Estimates from a network trained on simulations for materials that may not exist

Na(110)/Zr5Te6(10-11) interface by ML-r2SCAN+rVV10 => contact potential difference Φ(Na) − Φ(Zr5Te6) -1.1 eV
Pm-3n Mo3Ge(100) on Fd-3m TiW(100) [bcc (100)] by ML-r2SCAN+rVV10 => contact potential difference Φ(Mo3Ge) − Φ(TiW) 0.2 eV
Pt(111)/Mg(10-10) interface by ML-r2SCAN+rVV10 => contact potential difference Φ(Pt) − Φ(Mg) 2.2 eV
Sc2C(01-11)/Pd5B2(201) interface by ML-r2SCAN+rVV10 => contact potential difference Φ(Sc2C) − Φ(Pd5B2) -1.6 eV
Pm-3m TbHg(110) on Pm-3m FeCo(110) by ML-r2SCAN+rVV10 => contact potential difference Φ(TbHg) − Φ(FeCo) -1.3 eV
V(100)/HfB2(0001) interface by ML-r2SCAN+rVV10 => contact potential difference Φ(V) − Φ(HfB2) -2.1 eV
ScPt3(111)/TmTl(111) interface by ML-r2SCAN+rVV10 => contact potential difference Φ(ScPt3) − Φ(TmTl) 1.6 eV
Sr(0001)/HfIr3(100) interface, lattice match 2 by ML-r2SCAN+rVV10 => contact potential difference Φ(Sr) − Φ(HfIr3) -2.4 eV